Estimates, from a fitted model

For each compound: ML-estimated band gap [eV]; ML-estimated Debye θ [kelvin]; ML-estimated volume modulus [gigapascals]
CsMgAsS₄: 2.7, 196, 18
Sc₁.₉₈Fe₀.₀₂O₃: 4.9, 681, 190
InHg₄As₄.₇₃Br₁.₂₇: 1.2, 154, 36
KNb₀.₈Ta₀.₂O₃: 3.2, 442, 120
CsTl₂TeS₆: 2.0, 150, 18
AgZn₂ScTe₄ (space group I4̄2m): 1.5, 172, 40
K₀.₀₄Rb₀.₉₆YTe₂O₆: 3.7, 246, 34
La₃AgGeSe₇: 2.0, 226, 56